Approximate values from a learned model (not first-principles results)

ML-r2SCAN with HSE06 band edges gives a NiGa contact to ZnO(10$\bar{1}$0) (remark: this method failed a lab check) an electron barrier of 0.0 eV.
ML-r2SCAN with HSE06 band edges predicts that a La$_5$Si$_3$ contact to O-terminated diamond(111) (remark: this method failed a lab check) has an electron barrier of 3.8 eV.
ML-r2SCAN with HSE06 band edges predicts that an InP$_3$ contact to InP(110) (remark: this method failed a lab check) has an electron barrier of 0.3 eV.
ML-r2SCAN with HSE06 band edges predicts that a TaIr$_3$ contact to Cd$_2$SeTe(001) (remark: this method failed a lab check) has an electron barrier of 0.2 eV.
ML-r2SCAN with HSE06 band edges predicts that a ScB$_2$ contact to AlN(000$\bar{1}$) (remark: this method failed a lab check) has an electron barrier of 0.4 eV.
ML-r2SCAN with HSE06 band edges gives a PtSn$_4$ contact to Ge(111) (remark: this method failed a lab check) an electron barrier of 0.7 eV.
ML-r2SCAN with HSE06 band edges predicts that a Ta$_2$Si contact to AlGaSb$_2$(110) (remark: this method failed a lab check) has an electron barrier of 0.4 eV.
ML-r2SCAN with HSE06 band edges gives PdSb2 on diamond(001) (remark: this method failed a lab check) an electron barrier of 4.4 eV.
ML-r2SCAN with HSE06 band edges gives a NbNi$_3$ contact to AlP(110) (remark: this method failed a lab check) an electron barrier of 0.7 eV.
ML-r2SCAN with HSE06 band edges predicts that a VH$_2$ contact to AlGaSb$_2$(001) (remark: this method failed a lab check) has an electron barrier of 0.4 eV.
ML-r2SCAN with HSE06 band edges predicts that a V contact to 4H-SiC(0001) (remark: this method failed a lab check) has an electron barrier of 1.0 eV.
ML-r2SCAN with HSE06 band edges gives a Mo$_2$N contact to AlN(10$\bar{1}$0) (remark: this method failed a lab check) an electron barrier of 3.0 eV.